Approximate values: calculated results with some random noise added.

The electron barrier from the first layer into the second for the interface of In0.25Ga0.75As0.3125Sb0.6875 with In0.3125Al0.5Ga0.1875Sb, (110) orientation, at the in-plane lattice constant of InAs0.9375Sb0.0625, according to approximate HSE06+SOC, is about 0.63 eV.
This section concerns V_N–B_Si in β-silicon nitride (P63/m) (remark: B_Si–v_N(-2) has rearranged away from the named sites; B_Si–v_N(-4) can rearrange into a lower defect; the host may rearrange around B_Si–v_N(-4); B_Si–v_N(-4) may not be converged), whose transition level below conduction band (-2/-4) in approximate HSE06 is -0.1 eV.
Next is Sn_Si in beta-silicon nitride, where approximate HSE06 puts the metastable transition level below conduction band (0/-1) at about 0.28 eV.
The approximate LDA (VASP, on a learned potential's structure, mesh ang: 32) prediction for the segregation energy per defect of a Σ11(113) grain boundary in rhodium with sulfur occupying interstitial position 1 is about -0.78 eV.
If approximate HSE06 is used for H_i–P_Si in tetragonal hafnium silicate (I41/amd) (remark: some electrons of P_Si–H_i(-4) may be the host's own), the resulting metastable transition level below conduction band (-3/-4) is 0.9 eV.
Here the binding energy (positive if they attract) (between neutral defects) for N_P–Be_In in zinc-blende indium phosphide is given by approximate HSE06 as about -0.5 eV.
At the approximate PBE0 level, the binding energy (positive if they attract) (O_N(+1) + Ti_Al(+1) → O_N–Ti_Al(+2)) for Ti_Al–O_N in wurtzite aluminum nitride is -0.7 eV.
With the approximate r2SCAN functional, the segregation energy (from the interior of GaN) for As substituting for N at the AlN/GaN(0001) heterointerface (0.71×10¹⁴ cm⁻²) works out to about -0.05 eV.
The approximate r2SCAN+rVV10 with HSE06 band edges hole barrier for the tetragonal ZrS(001)/orthorhombic InPO4(011) interface (remark: this method failed a lab check: a barrier's change between two metals on one substrate) is 3.7 eV.
Method: approximate HSE06; property: transition level below conduction band (0/-1); structure: V_C–N_C in beta-silicon carbide; value: -0.1 eV.
